Estimates, from a fitted model

Columns: ML-estimated band gap [eV]; ML-estimated bulk modulus B [GPa]; ML-estimated formation energy [eV/atom]; ML-estimated hardness [GPa]
LuSc(BO3)2: 6.25 160 -3.4 8.5
Ba1.75Ca0.25CuO3 (space group Immm): 1.30 100 -2.3 5.5
KIn2IO4: 2.81 75 -1.7 3.36
Rb4Sn(PbI4)3: 1.53 13 -1.0 0.471
Cs2Hg3Si0.12Ge1.88S8: 2.79 22 -0.68 1.31
Zn0.93Mn0.07Ga2Se4: 2.42 47 -0.79 2.94
Zn2SnSiP4: 1.93 80 -0.33 9.3
Pb0.23Sn0.77Se: 0.45 44 -0.45 0.63
K3SIBr6: 2.13 13 -1.1 0.63
Cs3Ba2C6N6O6F: 5.30 30 -1.4 2.07
CsTb9(Mg2S9)2: 2.69 63 -2.2 3.61
YRb0.06Cu2.94Te3: 0.43 47 -0.68 2.18
Rb1.68K2.32O6: 2.07 26 -1.1 1.31
Ge0.3Eu0.7Te: 1.33 36 -1.4 1.63
rhombohedral ZnAsSe3 (space group R-3, rhombohedral): 1.78 33 -0.35 1.54
LiSr2Al(SiN2)4: 4.91 150 -1.4 15.3
Al0.05In0.95N: 1.09 130 -0.15 8.3
Ca2Ga1.25Al0.75SiH2O8: 5.71 90 -2.7 6.9
Al3AgTe5: 2.30 38 -0.54 2.26
SrFe2As4O14: 2.34 71 -1.8 6.6
Sc6Cd3HgSe13: 1.37 68 -1.4 2.32
tetragonal Ag2Sm2Ti3O10 (space group I4/mmm, tetragonal): 3.02 150 -2.9 7.0
Cr2BiSe4: 0.46 51 -0.57 2.64
Ba0.15Pt0.85S2 (space group P42/mnm): 1.01 60 -0.56 3.67
NaSrB5Se9: 2.57 25 -0.59 3.15
Zn0.88Mn0.12Ga2Se4: 2.41 47 -0.79 2.94
Cs2Mg3Se4: 3.59 24 -1.5 1.35
Cs4(SnSe5)3: 1.83 14 -0.68 0.88
cubic Tm2CdS3.8Se0.2 (space group Fd-3m, cubic): 2.52 74 -1.9 2.93
Ba2CrMnO6: 1.10 120 -2.6 8.3
TlNb3(SeO6)2: 3.21 56 -2.0 4.33
Cs2Mg3Te4: 3.22 19 -1.2 1.13